Estimates for ideal, clean interfaces

[surrogate r2SCAN+rVV10] hexagonal AlB2(0001) deposited on cubic Nb3Te(100): interface separation energy = 3.83 J m⁻²
[surrogate r2SCAN+rVV10] rhombohedral MoS2(0001) deposited on hexagonal WSe2(0001): interface separation energy = 0.37 J m⁻²
[surrogate r2SCAN+rVV10] Pmmn CuTe(001) on Imma SiB3(010) (remark: this method failed a lab check: work of separation): interface separation energy = 0.65 J m⁻²
[surrogate r2SCAN+rVV10] cubic Mo3Ge(111) deposited on rhombohedral Sb2TeSe2(0001) (remark: this method failed a lab check: work of separation): interface separation energy = 2.52 J m⁻²